| crystal | symmetry | theory | estimated band gap [eV] |
|---|---|---|---|
| HgMg7Te8 | #216 | ML-G0W0 with spin-orbit coupling | 2.66 |